Estimates, from a fitted model

Columns: ML-estimated lattice constant a [nm]; ML-estimated average atomic volume [Å³]; ML-estimated formation enthalpy [eV/atom]; ML-estimated thermal conductivity [W/(m K)]
TiBa(FeAs)4 (P4/mmm, No. 123) 0.382 17.5 -0.56 2.3
Ba3LiRu2F9 (P63/mmc, No. 194) 0.549 15.0 -3.1 1.2
Mg1.61Ga1.39O4 (Fd-3m, No. 227) 0.65 10.1 -2.7 10
Yb11O10 (I4/mmm, No. 139) 0.469 14.5 -3.2 3.3
CsMg4As3 (P4/mmm) 0.441 27 -0.79 2.5
Al0.09Fe0.91Sb (F-43m, No. 216) 0.70 18.0 -0.10 2.4
Tl6MnTe4 (P63mc) 0.94 31 -0.34 0.50
MgCr1.16Rh0.84O4 (Fd-3m, No. 227) 0.82 10.6 -2.2 7.2
Eu0.1Ba0.9O (Fm-3m, No. 225) 0.83 21 -2.9 1.3
ZrI6Zn6 (P6/mmm, No. 191) 0.81 30 -0.72 0.9
Hf3Zr3Sb4 (I-43d, No. 220) 0.77 22 -0.78 5.9
Ba2CaBrO2 (R-3m, No. 166) 0.412 23 -2.8 7.8
Mn3Sn2Te6 (P-31c, No. 163) 0.630 29 -0.39 1.2
ErIO (P4/nmm, No. 129) 0.392 23 -3.0 3.0
KZn2CdAu2O6F (P-31c, No. 163) 0.64 14.7 -1.2 1.9
CuH5N6Se (P42/n, No. 86) 0.97 10.8 0.20 2.0
Cu0.85Au0.15 (Fm-3m, No. 225) 0.511 12.6 -0.04 230
Zn0.6Mg0.4Ag0.965Ni0.005Sb0.99 (I-4c2, No. 120) 0.77 22 -0.17 1.8
La4Si3S6O6 (R-3, No. 148) 1.08 18.5 -2.7 2.2
LaRh5 (P6/mmm, No. 191) 0.527 17.4 -0.26 23
HfPb (Pm-3m) 0.390 23 -0.26 14
KInF6 (R-3, No. 148) 0.70 15.4 -2.3 1.9
TiMn1.36Ir1.64B2 (P-62m) 0.78 11.0 -0.62 11
K3TlH6 (Fd-3, No. 203) 1.01 18.4 -0.19 1.6